Surrogate-model predictions

Fe(110)/IrO2(100) by ML-estimated r2SCAN+rVV10 (remark: this method has passed no lab check, and failed one on pairs that react) → work of separation 3.9 J/m²
P21/m PbTi3O7(100) on Pnma GdScO3(100) by ML-estimated r2SCAN+rVV10 → work of separation 1.7 J/m²
ErMg(110)/MnIr(101) interface by ML-estimated r2SCAN+rVV10 → work of separation 3.3 J/m²
P63/mcm Sc5Ge3(10-11) on Fddd TiGe2(111) by ML-estimated r2SCAN+rVV10 → work of separation 2.3 J/m²